Task: estimate the ML-r2SCAN meta-GGA result for KSrRhNbO6 [Fdd2].
Answer: predicted energy band gap 0.00 eV

Q: What does ML-r²SCAN+rVV10 give for ZrAu2 [I4/mmm]?
A: The predicted energy band gap is 0.00 eV.

Q: What does ML-DFT (PBEsol) give for CaMgNi2N2 [P31m]?
A: The predicted energy band gap is 0.00 eV.

Q: What does ML-r2SCAN meta-GGA give for NbW2SeS4Cl [R3m]?
A: The predicted energy band gap is 0.73 eV.

Q: What does ML-r2SCAN meta-GGA give for Sc6CuAl3 [C2/m]?
A: The predicted energy band gap is 0.00 eV.

Task: estimate the ML-r2SCAN meta-GGA result for CuZn(SeO3)2 [P2_1/c].
Answer: predicted energy band gap 1.46 eV

Task: estimate the ML-r2SCAN meta-GGA result for SrTiO2(WO3) [P21].
Answer: predicted energy band gap 0.00 eV

Q: What does ML-r2SCAN meta-GGA give for W6Co7 [R-3m]?
A: The predicted energy band gap is 0.00 eV.

Task: estimate the ML-r²SCAN+rVV10 result for C18H13AgFP [P-1].
Answer: predicted energy band gap 3.09 eV

Task: estimate the ML-r2SCAN meta-GGA result for YTa2PO8 [Cmmm].
Answer: predicted energy band gap 1.06 eV

Task: estimate the ML-TASK result for BaSO3 [Pm].
Answer: predicted energy band gap 5.73 eV

Q: What does ML-r2SCAN meta-GGA give for Mn4Fe3 [P6/mmm]?
A: The predicted energy band gap is 0.00 eV.